Estimates from a network trained on simulations for materials that may not exist (not calculations):

## Pb(001) coating on Bi2O3(010) (bismite type)
ML-r2SCAN+rVV10 results
remark: this method failed a lab check
work of separation: 0.34 J m-2

## hexagonal Sc5Ge3(10-10) with a body-centered cubic Mo(110) overlayer, coincidence cell 2
ML-r2SCAN+rVV10 results
remark: this method failed a lab check
work of separation: 3.74 J m-2

## La5Sn2N2 [P4/mmm]
ML-r2SCAN+rVV10 results
K_0: 69 GPa

## Tb2GeO4Se [P6_3], calculated at 300 K
ML-DFT (r2SCAN) results
κ_L (isotopically pure): 2.29 W/(m K)

## tungsten(VI) oxytetrabromide (WOBr4) [I4]
ML-DFT (r2SCAN) results
remark: without LO-TO splitting
maximum zone-center phonon frequency (no LO-TO splitting): 700 1/cm

## NaLaEuH6 [P3]
ML-DFT (r2SCAN) results
optical permittivity ε_opt: 5.51

## Y8In6Cu4Te2S3 [Pn-3]
ML-DFT (r2SCAN) results
r2SCAN plasma frequency: 2.08 eV

## Pb2CrTaO6 [P-1]
ML-HSE06, on the structure from r2SCAN+U results
optical permittivity ε_opt: 5.95